Compound & Theory & Remark & Schottky barrier to the conduction band [eV] \\
\hline
P63/mmc Ru2B3(10-12) on P3121 AlPO4(0001) & ML-r2SCAN+rVV10 with HSE06 band edges & this method failed a lab check & 3.3 \\
ScPt(110) [Pm$\bar{3}$m]/BeSe(111)A [F$\bar{4}$3m] & ML-r2SCAN+rVV10 with HSE06 band edges & this method failed a lab check & 1.4 \\
Fm-3m Al(100) on Pm-3m Na3OCl(100), fit 2 & ML-r2SCAN+rVV10 with HSE06 band edges & this method failed a lab check & 0.2 \\
Fm-3m AcH2(111) on Pna21 BeSiN2(010) & ML-r2SCAN+rVV10 with HSE06 band edges & this method failed a lab check & 3.1 \\
R-3m SrSn2As2(0001) on P-4m2 AlInP2(100) [zincblende (110)] & ML-r2SCAN+rVV10 with HSE06 band edges & this method failed a lab check & 1.0 \\
Nb$_2$B$_3$(010) [Cmcm]/YNbO$_4$(010) [C2/c] & ML-r2SCAN+rVV10 with HSE06 band edges & this method failed a lab check & 0.8 \\
Fm-3m Co2FeGa(100) on F-43m CdS(110) & ML-r2SCAN+rVV10 with HSE06 band edges & this method failed a lab check & 0.1 \\
Mo$_2$GaC(0001) [P6$_3$/mmc]/BaTe$_3$(100) [P$\bar{4}$2$_1$m] & ML-r2SCAN+rVV10 with HSE06 band edges & this method failed a lab check & 1.0 \\
Pt(110) [Fm$\bar{3}$m]/Mg$_4$Ta$_2$O$_9$(0001) [P$\bar{3}$c1] & ML-r2SCAN+rVV10 with HSE06 band edges & this method failed a lab check & 2.7 \\
Im-3m Ta(110) on P-3m1 MgAl2C2(0001) & ML-r2SCAN+rVV10 with HSE06 band edges & this method failed a lab check & 1.3 \\
P6/mmm YSi2(11-20) on Cmcm InBr(010), fit 2 & ML-r2SCAN+rVV10 with HSE06 band edges & this method failed a lab check & 0.5 \\
R-3m PdCoO2(01-12) on Pm-3m K3OI(100) & ML-r2SCAN+rVV10 with HSE06 band edges & this method failed a lab check & 0.8 \\
Pd$_5$B$_2$(100) [C2/c]/InGaZnO$_4$(11$\bar{2}$0) [R3m] & ML-r2SCAN+rVV10 with HSE06 band edges & this method failed a lab check & 0.3 \\
Fm-3m LaMg3(110) on Pmn21 Cu2HgSiS4(010) & ML-r2SCAN+rVV10 with HSE06 band edges & this method failed a lab check & 0.4 \\
Hf$_3$AlN(001) [Cmcm]/Sr$_3$SiO(010) [Pnma], fit 2 & ML-r2SCAN+rVV10 with HSE06 band edges & this method failed a lab check & 0.6 \\
CoAl(110) [Pm$\bar{3}$m]/PbS(110) [Fm$\bar{3}$m] & ML-r2SCAN+rVV10 with HSE06 band edges & this method failed a lab check & -0.3 \\
Cu(111) [Fm$\bar{3}$m]/YTaO$_4$(001) [P2/c] & ML-r2SCAN+rVV10 with HSE06 band edges & this method failed a lab check & 1.2 \\
R-3m PtCoO2(0001) on Pm-3m BaZrO3(110), fit 2 & ML-r2SCAN+rVV10 with HSE06 band edges & this method failed a lab check & 1.7 \\
YSi$_2$(10$\bar{1}$0) [P6/mmm]/Rb$_2$PtBr$_6$(110) [Fm$\bar{3}$m] & ML-r2SCAN+rVV10 with HSE06 band edges & this method failed a lab check & 0.4 \\
ScB$_2$(0001) [P6/mmm]/GeTe(11$\bar{2}$0) [R3m] & ML-r2SCAN+rVV10 with HSE06 band edges & this method failed a lab check & 0.4 \\
Pt$_3$Si(10$\bar{1}$) [C2/m]/MgSb$_2$O$_6$(100) [P4$_2$/mnm] & ML-r2SCAN+rVV10 with HSE06 band edges & this method failed a lab check & 0.3 \\
TaO$_2$(100) [P4$_2$/mnm]/Ca$_3$VN$_3$(010) [Cmcm] & ML-r2SCAN+rVV10 with HSE06 band edges & this method failed a lab check & 1.1 \\
Fm-3m VN(100) on P213 FeSi(100) & ML-r2SCAN+rVV10 with HSE06 band edges & this method failed a lab check & 0.7 \\
Nb$_5$Ge$_3$(110) [I4/mcm]/GaN(11$\bar{2}$0) [P6$_3$mc] & ML-r2SCAN+rVV10 with HSE06 band edges & this method failed a lab check & 1.0 \\
SrTl(111) [Pm$\bar{3}$m]/GeAsSe(001) [Pnna], fit 2 & ML-r2SCAN+rVV10 with HSE06 band edges & this method failed a lab check & 1.0 \\
Cu$_6$Sn$_5$(001) [C2/c]/BP(110) [F$\bar{4}$3m] & ML-r2SCAN+rVV10 with HSE06 band edges & this method failed a lab check & 1.4 \\
Y$_2$C(0001) [R$\bar{3}$m]/MgSb$_2$O$_6$(101) [P4$_2$/mnm] & ML-r2SCAN+rVV10 with HSE06 band edges & this method failed a lab check & -0.3 \\
NbB$_2$(11$\bar{2}$0) [P6/mmm]/Ga$_2$O$_3$(0001) [R$\bar{3}$c] & ML-r2SCAN+rVV10 with HSE06 band edges & this method failed a lab check & 1.2 \\
HfRu(111) [Pm$\bar{3}$m]/Pr$_2$O$_2$Te(103) [I4/mmm] & ML-r2SCAN+rVV10 with HSE06 band edges & this method failed a lab check; 4f levels left out & 0.8 \\
YIr$_2$(110) [Fd$\bar{3}$m]/Sr$_4$As$_2$O(001) [I4/mmm] & ML-r2SCAN+rVV10 with HSE06 band edges & this method failed a lab check & 0.5 \\
Pbcn V2C(010) on Pmn21 Cu2CdSiS4(010) & ML-r2SCAN+rVV10 with HSE06 band edges & this method failed a lab check & 1.0 \\
Ni$_3$P(101) [I$\bar{4}$]/MoSe$_2$(0001) [P6$_3$/mmc] & ML-r2SCAN+rVV10 with HSE06 band edges & this method failed a lab check & 0.6 \\